Surrogate-model predictions

Within ML-r2SCAN, vanadium migration by the interstitial mechanism in WS2 (P63/mmc) (bulk 2H, charge +1) is found to have a migration barrier of 1.27 eV.
Within ML-r2SCAN, bromine hopping between interstitial positions in Ge1 O2 (P4₂/mnm, No. 136) (rutile, charge state -1) is found to have a migration barrier of 0.55 eV.
Within estimated r2SCAN, nitrogen hopping between interstitial positions in As1 B1 (F4̄3m, No. 216) (zinc-blende, charge state +3) is found to have a migration barrier of 1.54 eV.
Within estimated HSE06, As migration by the interstitial mechanism in HfSiO4 (I41/amd) (zircon-type, charge +1) is found to have a migration barrier of 0.73 eV.